ML-r2SCAN+rVV10 gives monolayer SnSe2 on Ta(110) an unrelaxed interfacial cleavage energy of 6.9 J/m2. ML-DFT-r2SCAN predicts that Ba3Pr2Ni4Zn2 [P-3m1, No. 164] has an incompressibility of 27 GPa.